Predictions of a model fitted to DFT for possibly hypothetical materials (not first-principles results).

According to ML-r2SCAN, Ca2In2Sn2P (I-4, No. 82) has an elastic modulus c11 of 70 GPa.

At the ML-r²SCAN with HSE06 band edges level, La on Ga's site in LiLaGa4S8 (Fddd) (in the growth that favours it most) (remark: further charges may be stable) shows a formation energy in the +2 charge state with the Fermi level at the valence band maximum of 0.82 eV.

At the ML-r2SCAN level, La2HfAu4Ge3 (P-4m2, No. 115) shows a SOC-corrected formation energy of -0.71 eV/atom.

According to ML-r2SCAN, VZn (Pm-3m, No. 221) has an average interband dielectric loss factor ε″ over the 800–2500 nm band of 19.9.

At the ML-r²SCAN+rVV10 level, BaPt (R-3m, No. 166) shows an absorptive part of the interband relative permittivity at 5 eV of 5.29.

According to ML-r2SCAN, MnZnCo5Si3Sn (P-6m2, No. 187) has an absorption cross section per particle volume (C_abs/V) for a small sphere immersed in water, 400 to 700 nm of 15.1 μm²/μm³.

At the ML-r²SCAN shifted to the HSE06 gap level, Ba2NiN2 (I4/mmm, No. 139) shows a refractive index perpendicular to the c axis at 589 nm of 2.71.

At the ML-r2SCAN level, Ti3W10C13 (P63/mmc) shows a bare intraband plasma frequency ħω_p of 2.28 eV.

According to ML-r2SCAN, PbMgO3 (P213, No. 198) has an estimated derivative of the band gap with respect to ln V of -3.68 eV.

According to ML-r²SCAN+rVV10, InIr2Te3 (P-3m1, No. 164) has an unsigned degree of spin polarisation at EF of 3.6 %.

According to ML-r2SCAN, K2RhPt3Ga4 (Fmm2) has a solar absorptance αs (opaque) of 40.4 %.

At the ML-r2SCAN level, RbKGa2F8 (I-4, No. 82) shows an in-plane (ab) electron effective mass of 0.62 m_e.

According to ML-r²SCAN+U, NiTc2O8 (C2/m) has a separation of the two highest valence bands in the VBM spin channel of 0.046 eV.

According to ML-r²SCAN+U and HSE06, Mg2VO4 (C2/m) has a position of the strongest infrared absorption band of 357 1/cm.

According to ML-r²SCAN and HSE06, Ba2MnS2F2 (P-4m2, No. 115) has a birefringence of 0.160.

At the ML-r²SCAN+rVV10 level, Ba2IrPtMg4 (Amm2) shows a DOS(EF) (with SOC) of 0.545 per eV per atom.

At the ML-HSE06 level, GeH4N5Br (Cc, No. 9) shows an estimated band gap including spin-orbit coupling of 4.77 eV.

According to ML-HSE06, KHgSbBr6 (P312, No. 149) has an estimated direct gap Eg,dir with spin-orbit coupling included of 2.98 eV.

According to ML-r²SCAN+rVV10, Ba5Bi2OS (C2, No. 5) has an elastic modulus c44 of 17.3 GPa.

According to ML-r²SCAN+rVV10, LiCdP (F-43m) has a valence-band density-of-states effective mass of 1.20 m_e.

At the ML-r2SCAN level, Bi(CS3)Br (P-62m, No. 189) shows an estimated band gap including spin-orbit coupling of 1.32 eV.

At the ML-r²SCAN shifted to the HSE06 gap level, BaMgZnV2O8 (Iba2) shows a birefringence in the long-wavelength limit of 0.045.

At the ML-r²SCAN+rVV10 level, a film of Al(001) on ZrO2(−111) (baddeleyite structure) shows a vertical distance across the interface of 1.49 Å.

According to ML-r²SCAN shifted to the HSE06 gap, NdAl3O6 (C2/c, No. 15) has a direct absorption onset at α = 1 μm⁻¹ of 6.37 eV.